Machine-learning estimates, not calculations

At the ML-r²SCAN+rVV10 level, I41md NbAs(001) on Fddd TiSi2(010) shows an ideal work of separation (W_sep) of 3.72 J/m².